Surrogate-model predictions.

| Formula | Space group | Functional | Remark | Result |
|---|---|---|---|---|
| In0.125Ga0.875As0.1875Sb0.8125/Al0.8125Ga0.1875As0.0625Sb0.9375 (substrate: GaAs(001)) | - | ML-HSE06+SOC | this method failed a lab check | hole barrier from the first layer into the second 0.31 eV |
| amorphous Ge0.96Ti0.04O1.31N0.46 | - | ML-DFT-HSE06 | a learned potential made the glass | estimated gap with tail states 3.42 eV |
| La4Pt3Pd5 | Pm | ML-DFT-r2SCAN | - | bulk modulus 109 GPa |
| 1T-TaSe2/single-layer ZrSe2 contact | - | ML-r2SCAN+rVV10 with HSE06 band edges | this method failed a lab check | electron barrier 0.26 eV |